At the ML-r2SCAN+rVV10 with HSE06 band edges level, trigonal Ta2N (11-2-1) on rhombohedral Bi2Te3 (0001) (remark: this method failed a lab check) shows an n-type barrier height of -0.63 eV.

At the ML-r2SCAN+rVV10 with HSE06 band edges level, cubic Co2FeAl (100) on tetragonal PbTiO3 (210), lattice match 2 (remark: this method failed a lab check) shows an n-type barrier height of 0.73 eV.

At the ML-r2SCAN+rVV10 with HSE06 band edges level, hexagonal YB2 (10-11) on cubic SrO (100) (remark: this method failed a lab check) shows an n-type barrier height of 1.02 eV.

At the ML-r2SCAN+rVV10 with HSE06 band edges level, orthorhombic Cu3Sn (100) on tetragonal CdGeAs2 (110) (remark: this method failed a lab check) shows an n-type barrier height of -0.07 eV.

According to ML-r2SCAN+rVV10 with HSE06 band edges, tetragonal Nb5Te4 (100) on orthorhombic Ta3N5 (001) (remark: this method failed a lab check) has an n-type barrier height of 0.52 eV.

According to ML-r2SCAN+rVV10 with HSE06 band edges, Im-3m Nb(110) on Pcca BiGaO3(100) (remark: this method failed a lab check) has an n-type barrier height of 0.32 eV.

At the ML-r2SCAN+rVV10 with HSE06 band edges level, tetragonal Co2B (110) on tetragonal CaWO4 (101) (remark: this method failed a lab check) shows an n-type barrier height of 1.49 eV.

At the ML-r2SCAN+rVV10 with HSE06 band edges level, Fddd TiGe2(001) on Pm-3m RbAu(110) (remark: this method failed a lab check) shows an n-type barrier height of -0.18 eV.

According to ML-r2SCAN+rVV10 with HSE06 band edges, tetragonal TiAl (101) on trigonal MgO2H2 (0001) (remark: this method failed a lab check) has an n-type barrier height of 3.66 eV.

At the ML-r2SCAN+rVV10 with HSE06 band edges level, I4/mmm WSi2(001) on I4/mmm Bi2O2Se(101) (remark: this method failed a lab check) shows an n-type barrier height of -0.53 eV.

At the ML-r2SCAN+rVV10 with HSE06 band edges level, cubic NiMnSb (100) on trigonal BaMg2As2 (10-11) (remark: this method failed a lab check) shows an n-type barrier height of 0.48 eV.

At the ML-r2SCAN+rVV10 with HSE06 band edges level, cubic Cu (100) on tetragonal Ba3TiS5 (001) (remark: this method failed a lab check) shows an n-type barrier height of 0.58 eV.

According to ML-r2SCAN+rVV10 with HSE06 band edges, tetragonal Ti5Te4 (110) on tetragonal CaZnF4 (101), lattice match 2 (remark: this method failed a lab check) has an n-type barrier height of 1.52 eV.

At the ML-r2SCAN+rVV10 with HSE06 band edges level, cubic HfW2 (110) on trigonal Pr2O3 (0001) (remark: this method failed a lab check; 4f levels left out) shows an n-type barrier height of 1.38 eV.

According to ML-r2SCAN+rVV10 with HSE06 band edges, cubic ThN (110) on rhombohedral KYS2 (10-14) (remark: this method failed a lab check) has an n-type barrier height of 0.32 eV.

According to ML-r2SCAN+rVV10 with HSE06 band edges, cubic Cu (100) on cubic MgO (100) (remark: this method failed a lab check) has an n-type barrier height of 3.37 eV.